Estimated by a model fitted to DFT

Sc2O3, vacancy-mediated B_Sc (V_Sc partner) in the -3 charge state, bixbyite; ML-r2SCAN; migration barrier 2.21 eV
LiTaO3, Zr atom at an interstitial site, q = +4, rhombohedral; ML-r2SCAN; migration barrier 3.5 eV
quartz-type GeO2, mobile interstitial C in the +2 charge state; estimated r2SCAN; migration barrier 1.29 eV
CdTe in F-43m, interstitially diffusing F in the -1 charge state, zinc-blende; ML-predicted r2SCAN; migration barrier 0.96 eV
TiN, Hf on the N site paired with a N vacancy, rock-salt; surrogate r2SCAN; migration barrier 3.88 eV
Cu2O in Pn-3m, mobile interstitial Sb [-1], cuprite; ML-predicted r2SCAN; activation energy for migration 0.55 eV
CoSi2, As on Co moving with a neighbouring V_Co, fluorite-type; surrogate r2SCAN; migration barrier 2.84 eV
SiC in P63mc, Ni in interstitial configuration [+2], 4H; estimated HSE06; hopping barrier for long-range diffusion 2.32 eV